formula	space group	method	formation energy per atom [eV per atom]
Ba4Ga2Bi2Sb6PdAu8	R3m	ML-r2SCAN+rVV10	-0.58
CsSc9Ti2Te12Se5	Cm	ML-r2SCAN+rVV10	-1.49
In2CrTe4	P-3m1	ML-r2SCAN	-0.41
Ce5C2Br9	P4212	ML-r2SCAN+U+rVV10	-1.90
Hf2In2Ag3HgTe9Rh	R3c	ML-r2SCAN+rVV10	-0.42
Sr2MgU4Si3	P-4m2	ML-r2SCAN	-0.26
Ni8H30C12Se	P21	ML-r2SCAN+rVV10	-0.04
YLu4Sc7O8	P4/mmm	ML-r2SCAN	-2.50
Li5Mo2F13	C2/m	ML-r2SCAN+U	-2.98
Sr3LaO3	P321	ML-r2SCAN	-2.54
SrAu3Sn	Cm	ML-r2SCAN	-0.52
W6RuIr	P4/m	ML-r2SCAN	-0.02